Task: estimate the ML-DFT-r2SCAN result for a Mg$_2$ScSbO$_6$(11-26) slab (space group R3, rhombohedral).
Answer: surface energy 1.8 J m-2

Task: estimate the ML-DFT-r2SCAN result for the (111) surface of Y7MoGa8Bi8 (space group F-43m).
Answer: surface energy 0.7 J m-2

Task: estimate the ML-r2SCAN+rVV10 result for a Ni$_3$PS(110) slab (space group P2$_1$/m, monoclinic).
Answer: surface energy 1.0 J m-2

Task: estimate the ML-r2SCAN+rVV10 result for the (110) surface of Ti2Se (space group Pnnm).
Answer: surface energy 1.7 J m-2

Task: estimate the ML-DFT-r2SCAN result for a ZnHf$_2$Zr$_3$Nb$_2$O$_{16}$(01-3) slab (space group P1, triclinic).
Answer: surface energy 1.2 J m-2

Task: estimate the ML-DFT-r2SCAN result for a La$_2$IrCu$_3$(11-20) slab (space group R-3m, rhombohedral).
Answer: surface energy 1.0 J m-2

Q: What does ML-RPBE give for a Zr$_6$MnZn$_5$(001) slab (space group I4/m, tetragonal)?
A: The surface energy is 1.5 J m-2.

Q: What does ML-DFT-PBEsol give for a TiNbP(011) slab (space group Pnma, orthorhombic)?
A: The surface energy is 2.4 J m-2.

Task: estimate the ML-DFT-r2SCAN result for a CaMnBaP$_2$(30-2) slab (space group P2/m, monoclinic).
Answer: surface energy 0.7 J m-2

Task: estimate the ML-DFT-r2SCAN result for the (001) surface of TiCoAs (space group Pnma).
Answer: surface energy 2.1 J m-2

Task: estimate the ML-r2SCAN+rVV10 result for a Rb$_2$NaPbCl$_5$(001) slab (space group Cmc2$_1$, orthorhombic).
Answer: surface energy 0.3 J m-2

Q: What does ML-DFT-r2SCAN give for a vanadium antimonate(001) slab (space group P2$_1$/c, monoclinic)?
A: The surface energy is 1.1 J m-2.

Task: estimate the ML-DFT-r2SCAN result for a SrAg$_2$Ge$_2$(100) slab (space group I4/mmm, tetragonal).
Answer: surface energy 0.9 J m-2

Task: estimate the ML-DFT-r2SCAN result for a Sr$_9$Sn$_4$O$_{17}$(100) slab (space group I-4, tetragonal).
Answer: surface energy 1.0 J m-2

Q: What does ML-DFT-r2SCAN give for the (110) surface of TcCoGa (space group I4mm)?
A: The surface energy is 1.8 J m-2.

Q: What does ML-DFT-r2SCAN give for a Nb$_2$Cr$_2$InFeO$_{14}$(10-10) slab (space group P-3, trigonal)?
A: The surface energy is 0.6 J m-2.